Calculated results with some random noise added

wurtzite GaN (P63mc), In on Ga's site next to Li on Ga's site / approximate HSE06 / E(-/2-) - E_VBM 1.21 eV
monoclinic HfO2 (P21/c), Y on Hf's site next to Y on Hf's site / approximate HSE06 (remark: the host may rearrange around Y_Hf–Y_Hf(+1)) / E(+/0) - E_VBM 0.68 eV
4H-CSi, boron–magnesium complex (B_{C}–Mg_{Si}) / approximate HSE06 (remark: B_C–Mg_Si(+3) can rearrange into a lower defect; B_C–Mg_Si can rearrange into a lower defect) / E(3+/-) - E_VBM 0.29 eV
Si-I, manganese interstitial defect (Mn_{i}) / approximate HSE06 / E(2+/+) - E_VBM -0.14 eV
θ-Al2O3 (C2/m), F on O's site next to a vacancy of Al / approximate HSE06 / E(-/2-) - E_VBM 1.78 eV
alpha-quartz O2Si, zirconium–fluorine complex (Zr_{Si}–F_{i}) / approximate HSE06 (remark: Zr_Si–F_i(+1) can rearrange into a lower defect; Zr_Si–F_i can rearrange into a lower defect; the host may rearrange around Zr_Si–F_i(+1)) / E(+/0) - E_VBM 1.09 eV
monoclinic HfO4Zr (Pc), tantalum–hydrogen complex (Ta_{Hf}–H_{i}), modeled as an ordered alloy / approximate HSE06 (remark: some electrons of Ta_Hf–H_i(-3) may be the host's own; some electrons of Ta_Hf–H_i(-5) may be the host's own; Ta_Hf–H_i(-5) may not be converged) / E(3-/5-) - E_VBM 5.65 eV
hexagonal La2O3, germanium–vacancy complex (Ge_{La}–V_{La}) / approximate HSE06 (remark: the host may rearrange around Ge_La–v_La(-4); Ge_La–v_La(-4) may not be converged; Ge_La–v_La can rearrange into a lower defect) / E(2-/4-) - E_VBM 3.25 eV